Surrogate-model predictions

When the silicon self-interstitial adjacent to a substitutional palladium atom in elemental silicon-I is calculated with ML-estimated hybrid DFT (HSE06) (remark: shallow levels aren't counted), the transition level above valence band (+1/0) is 0.49 eV.